ML-DFT-r2SCAN gives La11Y5O24 in P4/mbm a heat of formation of -3.71 eV per atom.